Crystal, Symmetry, Theory, R2SCAN gap without the coupling [eV]
C₈H₂₀AlN₃, "Cm, #8", ML-DFT (r2SCAN), 4.53